None of the values below was calculated or measured; each is a machine-learned estimate of what the named method would yield. Some random noise has been added.

What does estimated r²SCAN+rVV10 give for the relaxed interfacial work of separation of the RuAl(110)-on-WB(112) interface carrying 3/4 ML of Cl (remark: this method has passed no lab check, and failed one on pairs that react)? 1.3 J m⁻².
Estimated r²SCAN+rVV10 relaxed film-substrate work of separation for a layer of Sr(111) on a substrate of Ta$_2$C(01$\bar{1}$1) with 13.6 atoms of C per square nanometre sandwiched between them (remark: this method has passed no lab check, and failed one on pairs that react): 2.1 J m⁻².
Using estimated r²SCAN+rVV10, we find that the relaxed work of separation (impurity left on the energetically preferred surface) for the Ta(110)/tetragonal zirconia-type ZrO$_2$(001) interface after the addition of 7.7 Zr atoms per square nanometre (remark: this method failed a lab check: a work of adhesion's change between two substrates) is 2.8 J m⁻².
The work of adhesion (energy per area to part the interface into relaxed surfaces, leaving the impurity where the energy is lower) obtained with estimated r2SCAN meta-GGA for the Mo(110)/Sr-terminated SrHfO$_3$(101) boundary decorated with B at 4.5 atoms per nm² (remark: not checked against measurements) is about 1.4 J m⁻².
The relaxed work of separation (impurity left on the energetically preferred surface) for NaCl(001) covered first with 1/2 ML of Cl and then with Ta(110) (remark: not checked against measurements), according to estimated r2SCAN meta-GGA, is 0.18 J m⁻².
